Estimated by a model fitted to DFT

formula	method	remark	ideal work of separation [J m⁻²]
Pm-3m LaMg(110) on Pnma Sr3SiO(001)	ML-predicted r²SCAN+rVV10	this method failed a lab check: work of separation	0.75
DyNiSb(110) with a SrS(100) overlayer	ML-predicted r²SCAN+rVV10	-	0.84
Ta₂N(0001) with a ZrRu(111) overlayer	ML-predicted r²SCAN+rVV10	-	5
Fm-3m AcH2(111) on Pm-3n Nb3Au(111)	ML-predicted r²SCAN+rVV10	-	2.63
YNi₂(100) with a TaAs₂(101̄) overlayer	ML-predicted r²SCAN+rVV10	-	2.86
CeO₂(111) with a ZrSi(001) overlayer	ML-predicted r²SCAN+rVV10	this method failed a lab check: work of separation	2.07
LaYO₃(100) with an As₂S₃(010) overlayer	ML-predicted r²SCAN+rVV10	-	0.6
C2/m Pt3Si(11-1) on P42/mnm MoO2(101)	ML-predicted r²SCAN+rVV10	-	2.68
YF₃(010) with a MoO₃(100) overlayer	ML-predicted r²SCAN+rVV10	-	0.22
TiRe(100) with a Ti₈Se₃(001) overlayer	ML-predicted r²SCAN+rVV10	-	4.83
MnAs(101̄0) with a CuAl₂(101) overlayer	ML-predicted r²SCAN+rVV10	-	1.64
Ba₂ZnN₂(101) with a MgTe(101̄0) overlayer	ML-predicted r²SCAN+rVV10	-	0.59